# Output of a DFT surrogate for known or invented materials

[ML-r2SCAN+rVV10 with HSE06 band edges] cubic Mg2Sn(111)/rhombohedral MgTiO3(01-12) interface: conduction offset (film less substrate) = -0.5 eV
[ML-r2SCAN+rVV10 with HSE06 band edges] cubic BeSe(100)/rhombohedral TlErS2(0001) interface (remark: 4f levels left out): conduction offset (film less substrate) = 0.6 eV
[ML-r2SCAN+rVV10 with HSE06 band edges] Fm-3m CaS(100) on R-3c Ga2O3(01-12): conduction offset (film less substrate) = 0.7 eV
[ML-r2SCAN+rVV10 with HSE06 band edges] rhombohedral Ca2PI(0001)/chalcopyrite MgGeAs2(100) interface: conduction offset (film less substrate) = 0.5 eV
[ML-r2SCAN+rVV10 with HSE06 band edges] TiO2(112) (I4_1/amd)/rhombohedral YOF(0001) interface: conduction offset (film less substrate) = -3.3 eV
[ML-r2SCAN+rVV10 with HSE06 band edges] P4/nmm SnO(001) on P42/mnm Bi2MgO6(110): conduction offset (film less substrate) = 0.9 eV
[ML-r2SCAN+rVV10 with HSE06 band edges] cubic PbS(100)/cubic BaSe(100) interface, coincidence cell 2: conduction offset (film less substrate) = -1.2 eV
[ML-r2SCAN+rVV10 with HSE06 band edges] orthorhombic NdRhO3(011)/cubic BaZrO3(100) interface (remark: 4f levels left out): conduction offset (film less substrate) = -1.3 eV
[ML-r2SCAN+rVV10 with HSE06 band edges] F-43m ZnS(110) on P42/mmc PtS(100), fit 3: conduction offset (film less substrate) = 0.8 eV
[ML-r2SCAN+rVV10 with HSE06 band edges] hexagonal WSe2(0001)/cubic GaN(110) interface: conduction offset (film less substrate) = -0.4 eV
[ML-r2SCAN+rVV10 with HSE06 band edges] hexagonal ZnS(10-10) [4H polytype]/kesterite Cu2ZnGeTe4(100) interface: conduction offset (film less substrate) = 1.4 eV
[ML-r2SCAN+rVV10 with HSE06 band edges] trigonal BaMg2As2(0001)/InSe(0001) (P6_3/mmc) interface: conduction offset (film less substrate) = 1.7 eV
[ML-r2SCAN+rVV10 with HSE06 band edges] chalcopyrite MgGeAs2(100)/β-PbF2(110) interface: conduction offset (film less substrate) = -0.7 eV
[ML-r2SCAN+rVV10 with HSE06 band edges] R-3m TlSbTe2(10-14) on R-3m RbLuS2(10-11), fit 2: conduction offset (film less substrate) = -1.4 eV
[ML-r2SCAN+rVV10 with HSE06 band edges] tetragonal MgF2(110)/monoclinic InTaO4(110) interface: conduction offset (film less substrate) = 1.8 eV
[ML-r2SCAN+rVV10 with HSE06 band edges] monoclinic SrGa4O7(001)/tetragonal CuInS2(110) interface: conduction offset (film less substrate) = 1.0 eV
[ML-r2SCAN+rVV10 with HSE06 band edges] tetragonal AlGaAs2(100) [zincblende (110)]/tetragonal SrHBr(001) interface: conduction offset (film less substrate) = -1.4 eV
[ML-r2SCAN+rVV10 with HSE06 band edges] rhombohedral NaLuS2(10-14)/cubic RbF(100) interface: conduction offset (film less substrate) = 0.0 eV
[ML-r2SCAN+rVV10 with HSE06 band edges] orthorhombic V2MoO8(010)/β-Ag2MoO4(110) interface: conduction offset (film less substrate) = -2.3 eV
[ML-r2SCAN+rVV10 with HSE06 band edges] α-Bi2Ti4O11(100)/ferroelectric orthorhombic HfO2(110) interface: conduction offset (film less substrate) = -2.4 eV
[ML-r2SCAN+rVV10 with HSE06 band edges] monoclinic Nb2O5(100)/cubic Ge(110) interface: conduction offset (film less substrate) = -0.3 eV
[ML-r2SCAN+rVV10 with HSE06 band edges] R-3c NdAlO3(10-14) on Fd-3m Y2Ti2O7(110) (remark: 4f levels left out): conduction offset (film less substrate) = 1.3 eV
[ML-r2SCAN+rVV10 with HSE06 band edges] orthorhombic Ba2PdF6(100)/cubic AlAs(100) interface, coincidence cell 2: conduction offset (film less substrate) = -0.6 eV
[ML-r2SCAN+rVV10 with HSE06 band edges] cubic RbF(100)/α-AlAsO4(01-12) interface: conduction offset (film less substrate) = 1.4 eV